Estimates for ideal, clean interfaces

estimated r2SCAN+rVV10 gives a film of hexagonal Sr(10-11) on bcc V(100) a work of separation of 1.4 J/m².
estimated r2SCAN+rVV10 gives a film of C15 NdMg2(111) on perovskite YCrO3(110) (remark: this method failed a lab check: work of separation) a work of separation of 2.4 J/m².
estimated r2SCAN+rVV10 gives a film of cubic YPd3(100) on tetragonal Ba2SnO4(001) (remark: this method failed a lab check: work of separation) a work of separation of 1.9 J/m².
estimated r2SCAN+rVV10 predicts that a film of orthorhombic LaRh(001) on orthorhombic ScAlN2(100) [wurtzite (11-20)] (remark: this method failed a lab check: work of separation) has a work of separation of 1.9 J/m².
estimated r2SCAN+rVV10 predicts that Pm-3m Pd3Sn(110) on R-3m NaYS2(0001) (remark: this method failed a lab check: work of separation) has a work of separation of 0.9 J/m².
estimated r2SCAN+rVV10 gives a film of fcc Pt(110) on fcc Ag(111) a work of separation of 2.9 J/m².
estimated r2SCAN+rVV10 predicts that the AgMg(110)–wolframite-type InTaO4(−111) interface (remark: this method failed a lab check: a work of adhesion's change between two substrates) has a work of separation of 1.4 J/m².
estimated r2SCAN+rVV10 predicts that a film of cubic LuRh2(110) on trigonal Hf2N2S(01-11) (remark: this method failed a lab check: work of separation) has a work of separation of 2.1 J/m².